a-In–Ge (73 at.% In and 27 at.% Ge)
functional: ML-r2SCAN+rVV10
remark: a learned potential made the glass
density: 6.5 g/cm³

amorphous Ta82Ba18 oxide
functional: ML-r2SCAN+rVV10
remark: a learned potential made the glass
density: 7.3 g/cm³

Mg2AlSn2Ir (123) [I-4]
functional: an ML model of the study of adsorption in HSE06 (starting from r2SCAN+rVV10's structures)
adsorption energy of H by HSE06: -0.5 eV

VFe2Sn2Ge4 [Pnma]
functional: ML-r2SCAN
estimated band gap: 0.0 eV

AgRhO2 [R-3m], vanadium-on-Ag substitution, in the growth regime where the defect forms most readily
functional: ML-r2SCAN with HSE06 band edges
remark: further charges may be stable
formation energy with Fermi level in mid gap: 4.1 eV

Hg impurity in Al at T = 400 K
functional: ML-r2SCAN
free energy of segregation to grain boundaries: -0.5 eV

melt-quenched amorphous As–Te–Se (25 at.% As, 64 at.% Te and 11 at.% Se)
functional: ML-r2SCAN with HSE06's shift
remark: a learned potential made the glass; this method failed a lab check
estimated Tauc gap: 0.7 eV

BeAl2TiO6 [Pnma]
functional: ML-HSE06
electronic permittivity: 3.8

NiZnO2 [Pna21], Cl on O's site
functional: ML-HSE06
remark: further charges may be stable
transition level above valence band (+1/0): 2.4 eV

PbSn2S5 [P21]
functional: ML-r2SCAN
electronic permittivity: 7.1

MgGe2FeCo2Sn2 [P-4m2]
functional: ML-r2SCAN
plasma frequency: 2.9 eV

YTaC2 [Pnma]
functional: ML-r2SCAN
formation energy: -0.6 eV/atom

ScMn2V2B9Ru [Fmm2], neutral Mn vacancy, Mn-rich conditions
functional: ML-r2SCAN
formation energy: 2.0 eV

melt-quenched amorphous silicon titanium tellurium oxide (Si0.7Ti0.17Te0.13O2)
functional: ML-r2SCAN+rVV10
remark: a learned potential made the glass
density: 2.8 g/cm³

melt-quenched amorphous hafnium barium oxide (Ba/(Hf+Ba) = 0.14)
functional: ML-r2SCAN+rVV10
remark: a learned potential made the glass
formation energy: -3.7 eV/atom

amorphous Si59La35Ti6 oxide
functional: ML-r2SCAN
remark: a learned potential made the glass
formation energy: -3.2 eV/atom

Ca5Sn2P6 [R3]
functional: ML-r2SCAN+rVV10
mean electron effective mass: 0.4 m_e

Co16Ni8RuN3 [R-3]
functional: ML-r2SCAN
formation energy: 0.0 eV/atom

Ti3Pt2Ga [P4/mmm]
functional: ML-r2SCAN
formation energy: -0.8 eV/atom

cubic RbCl(100)/hexagonal BeO(10-10) interface
functional: ML-r2SCAN+rVV10 with HSE06 band edges
valence offset (film less substrate): 0.3 eV

Cu4GeCl3Te8 [R-3m]
functional: ML-r2SCAN+rVV10
formation energy: -0.2 eV/atom

β-Ga0.75Al1.25O3/β-In0.5Al0.5GaO3, (−201) orientation, at the in-plane lattice constant of β-Al0.5Sc0.5GaO3
functional: an ML model of a dielectric-dependent hybrid with spin–orbit coupling
remark: this method failed a lab check
electron barrier from the first layer into the second: -1.1 eV

Ca2AgSbSe4 [Fmm2]
functional: ML-HSE06
electronic permittivity: 10

NaZn2O(BO3) [P2_1/c]
functional: ML-r2SCAN
static dielectric constant: 7